ML estimates for real and hypothetical materials.

When the InPS4(100) (I-4)/tantalum pentoxide (100) (C2/c) heterojunction is calculated with ML-r²SCAN+rVV10 with HSE06 band edges, the hole barrier from InPS4 into Ta2O5 is 1.65 eV. We ran ML-r²SCAN+rVV10 on monoclinic H8AuC10SN3 (Cm) and found that its formation energy is 0.09 eV atom⁻¹. We ran ML-r2SCAN on CsIr2Ga9 (P6/mmm) and found that its bulk elastic modulus is 76 GPa. We ran an ML model of a learned potential on amorphous Y39Al35Si26 oxide and found that its density is 3.75 g/cm3. When orthorhombic LaTi4Pd2(021) (Cmmm) is calculated with ML-PBEsol, the electron work function is 3.42 eV. We ran ML-r²SCAN+rVV10 with HSE06 band edges on indium(101) (I4/mmm) on top of bismuth oxyfluoride (001) (P4/nmm) (remark: this method failed a lab check) and found that its Schottky barrier height for electrons is 0.46 eV. We ran ML-HSE06 with spin–orbit coupling on GaAs0.625P0.375/In0.5Al0.5As0.0625P0.9375 on GaAs(001) (remark: this method failed a lab check) and found that its electron barrier from GaAs0.625P0.375 into In0.5Al0.5As0.0625P0.9375 is -0.04 eV. We ran ML-r²SCAN on a learned potential's paths on N vacancy hopping in triclinic C7H16AgB11N4 (P-1) (ion charge: -3, path: the easiest) and found that its migration energy ΔE_m is 1.58 eV. We ran ML-r2SCAN on paired Ra-on-Ge and Ge-on-Ra antisites in rhombohedral RaGe7P12 (R-3) (charge: 0) and found that its E_f (close antisite pair) is 4.70 eV. We ran ML-r2SCAN on O solute in hcp Co at 600 K and found that its grain boundary segregation free energy is -0.89 eV. When tetragonal Sr3Lu2O5F2 (I4/mmm) is calculated with ML-r2SCAN, the formation energy is -3.56 eV atom⁻¹. When Fm-3m BaF2(110) on 6H SiC(10-10) is calculated with ML-r²SCAN+rVV10 (remark: this method failed a lab check), the interfacial work of separation is 1.12 J/m2. When amorphous Ti0.7Al0.3O1.85 in contact with 1L tungsten diselenide is calculated with ML-r²SCAN with hybrid band edges (remark: a learned potential made the glass; this method failed a lab check), the electron barrier height is -0.09 eV. We ran ML-r²SCAN+rVV10 on amorphous HfO2-Al2O3-Y2O3 (molar ratio 59.2:25.4:15.5) (remark: a learned potential made the glass) and found that its ΔE_form is -3.61 eV atom⁻¹. When In0.0625Ga0.9375As/MgSe on GaAs(001) is calculated with ML-HSE06 with spin–orbit coupling (remark: this method failed a lab check), the electron barrier from In0.0625Ga0.9375As into MgSe is 0.49 eV. When triclinic ScC3N5(10-1) (P1) is calculated with ML-r2SCAN, the E_ads(N) from r2SCAN is 1.79 eV. We ran ML-r2SCAN on a dilute solid solution of antimony in cubic Co (cobalt) (I-43m) and found that its solution energy referenced to the solute's elemental chemical potential is 0.52 eV. We ran ML-r2SCAN on amorphous Ge47Se33As20 (remark: a learned potential made the glass) and found that its static dielectric constant is 19.9. When a dilute solid solution of iridium in cubic Cr (chromium metal) (Im-3m) is calculated with ML-r2SCAN, the solution energy referenced to the solute's elemental chemical potential is 0.01 eV. We ran ML-r²SCAN with hybrid band edges on amorphous Al0.6Y0.4O1.5 on monolayer MoS2 (remark: a learned potential made the glass; this method failed a lab check) and found that its electron barrier height is 2.95 eV. We ran ML-HSE06 on a native Al interstitial in orthorhombic Mg2AlTaN4 (Pmn21) (remark: further charges may be stable) and found that its trap level E_t − E_v (0/+) is 3.98 eV. We ran ML-r²SCAN+rVV10 with HSE06 band edges on P63/mmc GaS(0001) on I-42d CaGeN2(110) and found that its hole barrier from GaS into CaGeN2 is -0.89 eV. We ran ML-HSE06 on tetragonal In12Ga4BiP15(100) (P-4m2) (from the bulk band edges) and found that its E_vac − E_VBM is 5.19 eV. When trigonal Al6Ga7Co3Au4 (P-3) is calculated with ML-r2SCAN, the predicted band gap is 0.00 eV. We ran ML-r2SCAN on the (10-10) surface of Ti3Cr2Ge3 (P63/mcm) and found that its E_surf is 1.78 J/m2. When 1L tungsten disulfide/silver(111) is calculated with ML-r²SCAN+rVV10 with HSE06 band edges (remark: this method failed a lab check), the Schottky barrier height for electrons is 0.42 eV. We ran ML-r²SCAN+rVV10 on amorphous Zr0.41Hf0.32Ba0.27O0.81N0.61 (remark: a learned potential made the glass) and found that its density is 6.57 g/cm3. We ran ML-r²SCAN with HSE06's shift on amorphous P2O5-La2O3 (molar ratio 52:48) (remark: a learned potential made the glass; this method failed a lab check) and found that its predicted optical band gap E_g from the Tauc plot is 6.53 eV. When orthorhombic MgZnHfO4(110) (Imma) (from the bulk band edges) is calculated with ML-r2SCAN, the E_vac − E_VBM is 6.12 eV. When the (2-11) surface of C14H11NO2 (P-1) is calculated with ML-r2SCAN, the E_surf is 0.08 J/m2. When the In0.6875Al0.3125As0.5625Sb0.4375/InAsP (P content 81.25%) interface (substrate: InP(001)) is calculated with ML-HSE06 with spin–orbit coupling (remark: this method failed a lab check), the hole barrier from In0.6875Al0.3125As0.5625Sb0.4375 into InAs0.1875P0.8125 is 0.78 eV. We ran ML-r²SCAN with HSE06's shift on amorphous Al76Nb24 oxide (remark: a learned potential made the glass; this method failed a lab check) and found that its predicted optical band gap E_g from the Tauc plot is 4.43 eV.